Calculated results with some random noise added

The 1NN complex of the Te-on-Si substitution with a vacancy on the Si sublattice in diamond cubic Si (Fd-3m) was studied in approximate HSE06 (remark: the host may rearrange around v_Si(-2)), where its binding energy (positive if they attract) (Te_Si(0) + v_Si(-2) → Te_Si–v_Si(-2)) equals 2.61 eV. Substitutional S on the O site immediately neighbouring F at a site normally held by O in α-quartz SiO2 was studied in approximate HSE06 (remark: the host may rearrange around F_O(0)), where its binding energy (positive if they attract) (between neutral defects) equals 0.24 eV. Ta substituting for Hf next to one Ba atom in place of a host Hf atom in monoclinic HfO2 (P21/c) was studied in approximate HSE06 (remark: the host may rearrange around Ba_Hf–Ta_Hf(+2); a lower state of Ba_Hf–Ta_Hf(+2) may be missing; the host may rearrange around Ba_Hf(+1); a lower state of Ba_Hf(+1) may be missing), where its defect-pair binding energy for Ba_Hf(+1) + Ta_Hf(+1) → Ba_Hf–Ta_Hf(+2) equals 0.25 eV. Within approximate HSE06, interstitial H beside Hf on the Al site in θ-Al2O3 is found to have a binding energy (positive if they attract) (Hf_Al(0) + H_i(-1) → Hf_Al–H_i(-1)) of 1.17 eV. Within approximate HSE06, Si occupying one In site next to the V_Ga defect in CuAu-I ordered InGaAs2 (P-4m2) (an ordered alloy) (remark: Si_In–v_Ga can rearrange into a lower defect; v_Ga can rearrange into a lower defect) is found to have a binding energy evaluated at mid-gap of 0.63 eV. Al on Si's site next to a vacancy of C in 4H-SiC (P63mc) was studied in approximate HSE06, where its binding energy (positive if they attract) (Fermi level at the conduction band's bottom) equals -0.16 eV. Within approximate HSE06, a nearest-neighbor pair of Zn in place of one Ga atom and a N_O substitution in crystalline InGaZnO4, with Ga and Zn ordered in rows is found to have a binding energy evaluated at the conduction band's bottom of -0.6 eV. Within approximate HSE06, B on Al's site next to Be on Al's site in wurtzite AlN (P63mc) (remark: the host may rearrange around B_Al–Be_Al(+1)) is found to have a binding energy evaluated at the valence band's top of 0.24 eV. N at a site normally held by S in the first coordination shell of the Cl-on-S substitution in bulk 2H-WS2 was studied in approximate HSE06, where its defect-pair binding energy for Cl_S(+1) + N_S(-1) → Cl_S–N_S(0) equals 1.12 eV. Within approximate HSE06, a complex of Si on the Y sublattice and the Zr-on-Y substitution at nearest-neighbour separation in cubic Y2O3 (Ia-3) is found to have a stabilization energy of the pair in Si_Y(+2) + Zr_Y(+1) → Si_Y–Zr_Y(+3) of 0.28 eV. Sr on Hf's site next to Ti on Hf's site in HfZrO4 (Pc) (an ordered alloy) was studied in approximate HSE06, where its binding energy (positive if they attract) (Sr_Hf(-2) + Ti_Hf(0) → Sr_Hf–Ti_Hf(-2)) equals 0.24 eV. Within approximate HSE06, a nearest-neighbor pair of N replacing an O atom and Hf substituting for Ga in β-Ga2O3 is found to have a binding energy for all-neutral constituents of 1.68 eV. Within approximate HSE06, a vacant In site next to a single Mo atom replacing In in cubic In2O3 is found to have a binding energy of the complex formed via Mo_In(+1) + v_In(-1) → Mo_In–v_In(0) of 3.94 eV. The 1NN complex of N on the O sublattice with Nb occupying one Zr site in monoclinic ZrO2 (P21/c) was studied in approximate HSE06, where its binding energy (positive if they attract) (N_O(-1) + Nb_Zr(+1) → N_O–Nb_Zr(0)) equals 0.36 eV. Within approximate HSE06, substitutional Mg on the C sublattice next to N on the C site in C (Fd-3m) is found to have an energy lowering upon pairing, Mg_C(-2) + N_C(+1) → Mg_C–N_C(-1) of 4.85 eV. Within approximate HSE06, a single Al atom replacing Ti and a single O vacancy on neighbouring sites in anatase (TiO2) is found to have a pair binding energy at total charge +1 of 0.58 eV. Within approximate HSE06, the Ge_La-N_O complex in A-La2O3 (remark: the host may rearrange around Ge_La–N_O(-2)) is found to have a complex binding energy for total charge -2 of 0.73 eV. Within approximate HSE06, the Ga_As substitutional defect as a nearest neighbour of the Cu_Ga substitutional defect in zinc-blende GaAs (remark: Cu_Ga–Ga_As can rearrange into a lower defect) is found to have a complex binding energy with E_F at mid-gap of 0.88 eV. The nearest-neighbour pair of interstitial H and F occupying one O site in bixbyite Sc2O3 was studied in approximate HSE06, where its defect-pair binding energy for F_O(-1) + H_i(-1) → F_O–H_i(-2) equals -0.18 eV. Within approximate HSE06, Ga substituting for Mg next to the Sc-on-Mg substitution in rock-salt MgO is found to have a neutral-state association energy of 1.73 eV. Within approximate HSE06, a complex of titanium substituting for silicon and a missing silicon atom in beta-Si3N4 (remark: the host may rearrange around Ti_Si–v_Si(-2); Ti_Si–v_Si can rearrange into a lower defect; v_Si can rearrange into a lower defect) is found to have an energy released by the reaction Ti_Si(0) + v_Si(-2) → Ti_Si–v_Si(-2) of 0.69 eV.